Machine-learning estimates, not calculations

ZrO2 (P21/c), Te_O bound to a nearest-neighbour O vacancy with charge +2, monoclinic
functional: ML-predicted r2SCAN
rate-limiting migration barrier: 2.76 eV